Surrogate-model predictions

a film of I-42d CuGaS2(110) on P4/nmm LaCuOSe(101) was studied in ML-predicted r2SCAN+rVV10, where its work of interfacial separation equals 0.61 J/m2.
a film of Cmcm YGe3(021) on Fm-3m Ir(111) was studied in ML-predicted r2SCAN+rVV10, where its work of interfacial separation equals 3.56 J/m2.
Within ML-predicted r2SCAN+rVV10, a film of Ibam V6Si5(011) on P6_3/mmc CrSb(0001) is found to have a work of interfacial separation of 2.75 J/m2.
Within ML-predicted r2SCAN+rVV10, a film of P6/mmm YCu5(10-10) on P4_2/mmc PtS(110) (remark: this method failed a lab check: work of separation) is found to have a work of interfacial separation of 3.36 J/m2.